Properties predicted by machine learning for possibly hypothetical materials (not simulated directly):

ML-DFT-r2SCAN run on Y2LaBiO6 [No. 148] finished: mh* (ab plane) = 2.2 m0